Rough figures, taken from calculations and perturbed at random

compound  space group  system  method  remark  result
SrTiO3  I4/mcm  Hf(i) in charge state +3, tetragonal, unpaired electrons: 1  approximate r2SCAN  -  kinetic barrier to long-range diffusion (in all three dimensions) 2.7 eV
Nb  Im-3m  Nb-site Ru with an adjacent Nb vacancy, bcc  approximate r2SCAN  -  migration energy (in all three dimensions) 1.39 eV
La2O3  P-3m1  interstitial Ti, q = +4, hexagonal  approximate r2SCAN  The lowest form's or the saddle's largest moves, in the smaller cell and then in HSE06, add up to over 0.8 Å, so HSE06's value is less sure  migration enthalpy (within the (0 0 1) plane) 0.85 eV
Al  -  interstitially diffusing O, fcc  approximate r2SCAN  -  migration barrier (in all three dimensions) 0.89 eV
MgO  Fm-3m  0 state of the interstitial Fe atom, rock-salt, unpaired electrons: 2  approximate r2SCAN  -  diffusion barrier (in all three dimensions) 0.15 eV
BAs  -  interstitial Si atoms carrying total charge +2, zinc-blende  approximate HSE06  In r2SCAN a form with the displaced host atom further from the guest, or the host further rearranged, lies up to 0.8 eV below the lowest compact form  long-range migration barrier (in all three dimensions) 1.53 eV
monoclinic ZrO2  -  diffusing Be interstitials in the +2 charge state  approximate r2SCAN  -  hopping barrier for long-range diffusion (along [0 0 1]) 0.3 eV
C  Fd-3m  0 state of mobile interstitial W, diamond-cubic  approximate r2SCAN  -  migration enthalpy (in all three dimensions) 4.27 eV
fcc Ir  -  Ti_Ir with a neighbouring V_Ir  approximate r2SCAN  -  long-range migration barrier (in all three dimensions) 2.77 eV
3C-SiC  -  interstitial Zr atom in charge state +4  approximate r2SCAN  In r2SCAN a form with the displaced host atom further from the guest, or the host further rearranged, lies up to 0.5 eV below the lowest compact form  migration enthalpy (in all three dimensions) 2.79 eV
GaN  P63mc  vacancy-mediated calcium diffusion, wurtzite, on Ga's site, paired with a vacancy of Ga, charge -4  approximate HSE06  The guest and the vacancy have formal charges of one sign, so they may repel, and be kept together only by the definition  migration energy (within the (0 0 1) plane) 1.86 eV
In0.5Ga0.5As, with In and Ga in alternate (001) planes (the real alloy is mostly random)  -  S_int in the 0 charge state  approximate r2SCAN  -  migration barrier (within the (0 0 1) plane) 1.34 eV
SnO2  P42/mnm  interstitial Be atoms [+2], rutile  approximate HSE06  -  rate-limiting migration barrier (along [0 0 1]) 0.74 eV
ZnTe  F-43m  -2 state of substitutional Be on the Zn sublattice diffusing with a Zn vacancy, zinc-blende  approximate HSE06  -  migration barrier (in all three dimensions) 1.55 eV
Al2O3  -  Zr_i^+2, θ-phase  approximate r2SCAN  -  energy barrier for diffusion (excluding formation) (along [0 0 1]) 1.77 eV
bcc Mo  -  Zr(Mo) diffusing via V(Mo)  approximate r2SCAN  -  energy barrier for diffusion (excluding formation) (in all three dimensions) 1.56 eV
rhombohedral YOF  -  Mg(i) in charge state +2  approximate r2SCAN  The lowest form's or the saddle's largest moves, in the smaller cell and then in HSE06, add up to over 0.8 Å, so HSE06's value is less sure  hopping barrier for long-range diffusion (in all three dimensions) 3.2 eV
bixbyite In2O3  -  Si_In–V_In pair carrying total charge -2  approximate r2SCAN  -  rate-limiting migration barrier (in all three dimensions) 1.69 eV